Calculated results with some random noise added

Formula, Symmetry, System, Method, Remark, Result
Si, -, gallium–carbon complex (Ga_Si–C_i), approximate DFT-HSE06, the host may rearrange around Ga_Si–C_i(+1), "binding energy of the complex (p-type limit, EF = Ev, energy released on pairing) 1.71 eV"
wurtzite AlN, P63mc, C on N's site next to a vacancy of Al, approximate DFT-HSE06, C_N–v_Al(0) can rearrange into a lower defect; C_N–v_Al can rearrange into a lower defect; v_Al can rearrange into a lower defect, "binding energy of the complex (neutral defects, energy released on pairing) 2.55 eV"
cubic Y2O3, -, aluminum–aluminum complex (Al_Y–Al_Y), approximate DFT-HSE06, the host may rearrange around Al_Y–Al_Y(+2), "binding energy of the complex (Al_Y (q = +1) + Al_Y (q = +1) ⇌ (Al_Y–Al_Y) (q = +2), energy released on pairing) 0.49 eV"
HfZrO4, Pc, "scandium–tungsten complex (Sc_Hf–W_Hf), ordered alloy", approximate DFT-HSE06, -, "binding energy of the complex (Sc_Hf (q = -1) + W_Hf (q = +2) ⇌ (Sc_Hf–W_Hf) (q = +1), energy released on pairing) 0.13 eV"